Machine-learning estimates, not calculations

Q: What does surrogate HSE06 give for Be on Zr's site next to W on Zr's site in HfZrO4 (Pc) (an ordered alloy) (remark: shallow levels aren't counted)?
A: The position of the -1/-2 level above the VBM is 3.98 eV.

Q: What does estimated HSE06 give for the As_O-Nb_Zr complex in monoclinic ZrO2 (P21/c) (remark: shallow levels aren't counted)?
A: The thermodynamic -1/-2 level above the valence band is 4.66 eV.

Q: What does ML-estimated HSE06 give for La occupying one Hf site adjacent to one Fe atom in an interstitial position in monoclinic HfO2 (remark: shallow levels aren't counted)?
A: The position of the +3/+2 level above the VBM is 1.02 eV.